Surrogate-model predictions

Task: estimate the surrogate r2SCAN+rVV10 result for Ni(001) on Zr-ended Zr2SnC(0001) (211 MAX structure) (remark: this method has passed no lab check, and failed one on pairs that react).
Answer: work of separation (WoS) 4.85 J m-2

Q: What does surrogate r2SCAN+rVV10 give for a GdScO3(110)/MgSiN2(010) stack?
A: The work of interfacial separation is 2.15 J m-2.